Machine-learning estimates, not calculations

YGa₂(0001) [P6/mmm]/cadmium bromide (0001) [P6₃mc] [4H polytype] stack by ML-predicted r2SCAN+rVV10 (remark: this method failed a lab check: work of separation) → work per unit area to separate the interface into two free surfaces 1.5 J/m^2
antimony(0001) [R-3m]/trititanium aluminide (0001) [P6₃/mmc] stack by ML-predicted r2SCAN+rVV10 → work per unit area to separate the interface into two free surfaces 1.83 J/m^2